Estimates, from a fitted model

# ML-estimated Debye temperature [kelvin]; ML-estimated enthalpy of formation ΔH_f [eV/atom]; ML-estimated average atomic volume [Å³ per atom]
NbCu2 is 381 -0.03 13.66
PrAg2P2 (I4/mmm, tetragonal) is 271 -0.66 19.71
Ca3Ta2PbO9 (P-3m1, trigonal) is 398 -3.0 13.54
Y3Ir2 is 207 -0.73 23.1
Sr3O7 is 396 -2.1 13.82
HoPtAl is 231 -1.2 19.15
PbS2N is 173 0.06 21.4
EuMgCu is 209 -0.17 24.8
NdPt2Sn is 226 -1.0 20.8
K2Sn2S3 (Pnma, orthorhombic) is 198 -0.9 29.5
Nb2NiPtSn2 is 286 -0.42 18.31
HfCuRh is 282 -0.59 15.39
NaTlS2 is 190 -0.69 23.9
Pb0.7Sn0.3Se0.56Te0.44 is 180 -0.41 30.2
YCuAs1.8Au0.2 is 289 -0.8 18.87
Dy6Bi2Ir is 186 -0.76 27.2
BaRuC2 is 256 -0.09 19.05
Ti0.88Mn2.12 is 455 -0.28 13.19
Ho3In is 186 -0.40 27.9
TiNiCl6 is 237 -1.5 22.9
Ba0.93Sr0.07Pb3 is 130 -0.47 33.1
Ni2AlC (P63/mmc) is 462 -0.25 10.42
TaSnP2 is 299 -0.51 19.19
Hf3NbSi2C2 (P3m1, trigonal) is 404 -0.8 14.81